However they are worded, all statements below give machine-learned estimates of the named method's results, not calculations or measurements. Some random noise has been added.

Question: For the Cu(111)-on-Ru-terminated RuSi(111) interface carrying 8.8e14 O atoms per square centimetre (remark: not checked against measurements), what is the relaxed adhesion energy (work per area to split the interface, minimized over which surface keeps the impurity) in surrogate r2SCAN? Answer: 1.3 J m-2.
In the surrogate r2SCAN description of Cu(111) bonded to YTaO4(010) with C at an areal density of 4.7 nm^-2 in between (remark: not checked against measurements), the relaxed work of adhesion is about 0.3 J m-2.
For reference, the surrogate r2SCAN relaxed separation energy per unit area for the La(111)/Hf-terminated HfB2(0001) interface with a sheet density of 1.2e15 C atoms per cm² (remark: not checked against measurements) is 3.76 J m-2.
Method: surrogate r2SCAN+rVV10; property: relaxed separation work (lower of the values for leaving the impurity on the film or on the substrate); structure: Cu3Au(111) bonded to Al-terminated Ti2AlN(0001) with 1.4e15 atoms/cm² of N in between (remark: this method has passed no lab check, and failed one on pairs that react); value: 0.5 J m-2.
For reference, the surrogate r2SCAN separation energy per unit area (after relaxation, impurity kept on the side that minimizes the energy) for PtSi(011) covered first with H impurities at 5.1e14 cm⁻² and then with TiN(001) (remark: not checked against measurements) is about 0.23 J m-2.
With surrogate r2SCAN+rVV10, the relaxed work of adhesion for the Pb(111)/La2SiO5(100) boundary decorated with 0.60 ML of O (remark: this method failed a lab check: a work of adhesion's change between two substrates) is 1.03 J m-2.
[surrogate r2SCAN+rVV10] The relaxed work of separation (cost per unit area of detaching the film, with the impurity on the more favourable face) for La2O3(0001) covered first with an amount of O equivalent to 0.56 ML and then with Pd(111) (remark: this method failed a lab check: a work of adhesion's change between two substrates) is about 1.1 J m-2.
[surrogate r2SCAN] The relaxed adhesion energy (work per area to split the interface, minimized over which surface keeps the impurity) for the Ni(111)/IrO2(110) junction incorporating 1.4e15 H atoms per square centimetre (remark: not checked against measurements) is 0.9 J m-2.
For Ir(001) on RuO2(110) with 2/3 ML of O trapped beneath the film (remark: not checked against measurements), the relaxed separation energy per unit area expected from surrogate r2SCAN is 0.6 J m-2.
Surrogate r2SCAN+rVV10 relaxed adhesion energy (work per area to split the interface, minimized over which surface keeps the impurity) for the Mg(0001)/Ti-terminated Ti2AlN(0001) interface with 2.0e14 atoms/cm² of B (remark: this method has passed no lab check, and failed one on pairs that react): 2.5 J m-2.
The value we adopt for the surrogate r2SCAN+rVV10 interfacial work of separation (both surfaces relaxed, impurity retained by the one that binds it more strongly) of an overlayer of Au(111) on NaF(001) with 4.8e14 H atoms per square centimetre at the buried interface (remark: this method failed a lab check: a work of adhesion's change between two substrates) is 0.4 J m-2.
